Q: What does ML-DFT (r2SCAN) give for CaZrF₆ (calcium zirconium hexafluoride) (Fm3̄m, No. 225) (remark: without LO-TO splitting)?
A: The highest Γ-point phonon frequency is 627 cm^-1.

Task: estimate the ML-DFT (r2SCAN) result for Zr2Pd on AlP(001).
Answer: energy per unit interface area 0.0 J/m2

Q: What does an ML model of a dielectric-dependent hybrid+SOC give for the junction between β-Al₁.₅Ga₀.₅O₃ and β-Al₀.₇₅In₀.₂₅GaO₃, strained to β-AlGaO₃ (2̄01) (remark: this method failed a lab check)?
A: The valence band offset of β-Al₁.₅Ga₀.₅O₃ with respect to β-Al₀.₇₅In₀.₂₅GaO₃ is -0.5 eV.

Q: What does ML-DFT (r2SCAN) give for a neutral O vacancy defect (VO) in BaHfZr₃O₉ (P6̄c2, No. 188) (O-rich)?
A: The energy of formation is 6.4 eV.

Q: What does ML-r²SCAN+rVV10 give for monolayer ZrSe2 on W(110)?
A: The unrelaxed work of separation W_sep is 1.8 J/m2.

Q: What does ML-r²SCAN+rVV10 give for Ti4H12N2O8SeU (C2/m)?
A: The E_f is -1.7 eV/atom.

Q: What does ML-r²SCAN, quasi-harmonic to first order give for Ga₂SrS₂ (I4₁md, No. 109)?
A: The r2SCAN-calculated average linear thermal expansivity at T = 300 K is 16 ppm/K.

Q: What does ML-hybrid DFT (HSE06) give for a substitutional Mg impurity at the Tl site (MgTl) in MnTl₃Tc₃F₂₀ (P1, No. 1) (remark: further charges may be stable)?
A: The (0/−) CTL above the VBM is 3.2 eV.

Task: estimate the ML-DFT (r2SCAN) result for CaZrO₃ (calcium zirconium oxide) (Pnma, No. 62).
Answer: direction-averaged coefficient of linear thermal expansion (CLTE) at 300 K 8 ppm/K

Q: What does ML-r²SCAN with HSE06 band edges give for a substitutional Zn impurity at the Si site (ZnSi) in MnAlSi (I4mm, No. 107) (in the growth that favours it most) (remark: further charges may be stable)?
A: The E_form (E_F at midgap) is 1.2 eV.

Q: What does ML-hybrid DFT (HSE06) give for a Bi antisite on the Te site (BiTe) in Ca₉Bi₂Te₆ (P2₁/c, No. 14) (remark: further charges may be stable)?
A: The (0/−) CTL above the VBM is 0.1 eV.

Task: estimate the ML-hybrid DFT (HSE06) result for CuS₂O₇ (P1̄, No. 2).
Answer: electronic dielectric constant 2.5

Task: estimate the ML-r²SCAN+rVV10 with HSE06 band edges result for Fm-3m Cu(100) on P-3m1 CaMg2As2(10-11) (remark: this method failed a lab check).
Answer: barrier height Φ_Bn 0.7 eV

Task: estimate the ML-r²SCAN+rVV10 with HSE06 band edges result for a Zn (0001)/SiC (101̄0) (4H type) stack.
Answer: barrier height Φ_Bn 1.6 eV

Q: What does ML-DFT (r2SCAN) give for AgAlTe₂ (silver aluminium telluride) (I4̄2d, No. 122)?
A: The m_h* is 0.6 m₀.

Task: estimate the ML-DFT (r2SCAN) result for NbSn₂ on a H-terminated diamond (001) substrate.
Answer: energy per unit interface area 1.1 J/m2

Task: estimate the ML-DFT (r2SCAN) result for NbCu₂Si (R3̄m, No. 166).
Answer: bulk modulus K 182 GPa

Task: estimate the ML-hybrid DFT (HSE06) result for the (001) facet of AgSbF₆ (silver hexafluoroantimonate(V)) (P4₂/mcm, No. 132) (from the bulk band edges).
Answer: ionization energy 8.8 eV

Task: estimate the ML-hybrid DFT (HSE06) result for a native S interstitial (Sᵢ) in ordered Cd₀.₁₂₅Zn₀.₈₇₅S (F4̄3m, No. 216) (remark: further charges may be stable).
Answer: (+/0) CTL above the VBM 0.5 eV

Q: What does ML-DFT (r2SCAN) give for Ca₇Mg₇ScHO₁₀ (P3̄m1, No. 164)?
A: The predicted energy gap is 0.0 eV.

Task: estimate the ML-r²SCAN+U result for Li2Co(H2P2O7)2·2H2O (P-1) (remark: without LO-TO splitting).
Answer: highest Γ-point phonon frequency 3500 cm^-1

Q: What does ML-r²SCAN+rVV10 give for the SrThI₆ bilayer (remark: this method failed a lab check)?
A: The work of adhesion (W_ad) is 0.27 J/m2.

Task: estimate the ML-DFT (r2SCAN) result for SrNb₂Se₆ (P3̄1m, No. 162).
Answer: predicted energy gap 0.5 eV

Q: What does ML-r²SCANh give for C₈H₈HgN₄S₂ (Fdd2, No. 43)?
A: The electronic dielectric constant is 3.1.